Approximate values: calculated results with some random noise added.

Density functional theory with approximate r2SCAN puts the migration barrier (within the (0 0 1) plane) for Ge migration by the interstitial mechanism in AlN (P63mc, wurtzite, charge 0) at about 1.10 eV.
Result for Pt migration by the interstitial mechanism in ZrO2 (P21/c, monoclinic, charge +2), approximate HSE06 level, migration barrier (along [1 0 1]): about 4.5 eV.
Density functional theory with approximate r2SCAN puts the migration barrier (within the (0 0 1) plane) for B migration by the interstitial mechanism in YOF (R-3m, rhombohedral, charge +3) (remark: In r2SCAN a form with the displaced host atom further from the guest, or the host further rearranged, lies up to 0.2 eV below the lowest compact form; In r2SCAN the search met a form with two or more host atoms on other elements' sites, 1.2 eV under the path's top) at about 1.23 eV.
The approximate r2SCAN migration barrier (in all three dimensions) for Br diffusing interstitially in Al2O3 (aluminum(III) oxide) (R-3c, corundum, charge state -1) is about 1.59 eV.
